Machine-learning estimates, not calculations

orthorhombic ScGe (010) on top of orthorhombic Pt3Ge2 (001) | ML-estimated r2SCAN+rVV10 | interface separation energy 2.22 J/m2
rhombohedral InSe (0001) on top of monoclinic LaNbO4 (22-1) | ML-estimated r2SCAN+rVV10 | interface separation energy 0.41 J/m2